# Learned estimates of DFT results for possibly hypothetical materials

Calculations on GeZrAl (Amm2) with ML-r2SCAN yield an interband imaginary permittivity ε″ at 1 eV of 24.1.

Calculations on YRhSi3 (I4mm, No. 107) with ML-r2SCAN yield an interband imaginary permittivity ε″ at 1 eV of 30.8.

With ML-r2SCAN, we obtain for SiV5Mo6 (Immm, No. 71) an interband imaginary permittivity ε″ at 1 eV of 57.

With ML-r2SCAN, we obtain for MgPd2Ru9 (P4/mmm) an interband imaginary permittivity ε″ at 1 eV of 92.

Calculations on Co3Ni2MoRu2 (C2/m) with ML-r2SCAN yield an interband imaginary permittivity ε″ at 1 eV of 71.

With ML-r2SCAN, we obtain for Sr4Zn3Ge3P2Pt8 (P3m1) an interband imaginary permittivity ε″ at 1 eV of 25.8.

With ML-r2SCAN, we obtain for RuRh5 (Immm, No. 71) an interband imaginary permittivity ε″ at 1 eV of 71.

With ML-r2SCAN, we obtain for Sr4In3Ge (Amm2, No. 38) an interband imaginary permittivity ε″ at 1 eV of 13.7.

With ML-r2SCAN, we obtain for Hf4Zn3Ga (Pmmm, No. 47) an interband imaginary permittivity ε″ at 1 eV of 29.5.

Calculations on LaNiOAl2 (P4/nmm, No. 129) with ML-r2SCAN yield an interband imaginary permittivity ε″ at 1 eV of 22.4.

Calculations on Sc2TiCu4Sn (P4/mmm, No. 123) with ML-r2SCAN yield an interband imaginary permittivity ε″ at 1 eV of 28.6.

Calculations on YGa6Al (P4/mmm, No. 123) with ML-r2SCAN yield an interband imaginary permittivity ε″ at 1 eV of 90.

Calculations on Pd4As (I41/a) with ML-r2SCAN yield an interband imaginary permittivity ε″ at 1 eV of 39.7.

With ML-r2SCAN, we obtain for Mg4Pt15Al (P4/mmm) an interband imaginary permittivity ε″ at 1 eV of 34.9.

With ML-r2SCAN, we obtain for NpRu2Sb2 (I4/mmm) an interband imaginary permittivity ε″ at 1 eV of 25.7.

With ML-r2SCAN, we obtain for Zr3In2Cu2Ni (P-3m1, No. 164) an interband imaginary permittivity ε″ at 1 eV of 33.4.